Machine-learning estimates, not calculations

TaC(100) (Fm-3m) on BaMg2As2(10-11) (P-3m1) | ML-predicted r²SCAN+rVV10 (remark: this method failed a lab check: work of separation) | work of interfacial separation 0.8 J/m2
Pt(100) (Fm-3m) on ErAuSn(110) (F-43m) | ML-predicted r²SCAN+rVV10 (remark: this method failed a lab check: work of separation) | work of interfacial separation 4.03 J/m2
Nb(110)–LiYF4(112) (scheelite structure) interface | ML-predicted r²SCAN+rVV10 (remark: this method failed a lab check: a work of adhesion's change between two substrates) | work of separation (WoS) 0.76 J/m2
Pnma Pt2Ge3(100) on P3121 BiPO4(10-10) | ML-predicted r²SCAN+rVV10 (remark: this method failed a lab check: work of separation) | work of interfacial separation 1.06 J/m2
YH2(111) (Fm-3m) on Au2O3(100) (Fdd2) | ML-predicted r²SCAN+rVV10 (remark: this method failed a lab check: work of separation) | work of interfacial separation 5.51 J/m2
Be(0001)–TaN(001) (rock salt structure) interface | ML-predicted r²SCAN+rVV10 (remark: this method has passed no lab check, and failed one on pairs that react) | work of separation (WoS) 2.6 J/m2
P63mc Ru7B3(0001) on Im-3m Mo(111) | ML-predicted r²SCAN+rVV10 | work of interfacial separation 5.66 J/m2
BaNbO3(100) (Pm-3m) on NdCd(100) (Pm-3m) | ML-predicted r²SCAN+rVV10 | work of interfacial separation 2.19 J/m2
ThNi2(10-10) (P6/mmm) on Co2AlSi2(0001) (P-3m1) | ML-predicted r²SCAN+rVV10 | work of interfacial separation 4.63 J/m2
LiGa(111) (Fd-3m) on Cs2SnCl6(111) (Fm-3m) | ML-predicted r²SCAN+rVV10 (remark: this method failed a lab check: work of separation) | work of interfacial separation 1.13 J/m2
PtGe(101) (Pnma) on CdSiAs2(110) (I-42d) | ML-predicted r²SCAN+rVV10 (remark: this method failed a lab check: work of separation) | work of interfacial separation 1.54 J/m2
Be(0001) (P6_3/mmc) on YIr2(111) (Fd-3m) | ML-predicted r²SCAN+rVV10 | work of interfacial separation 3.33 J/m2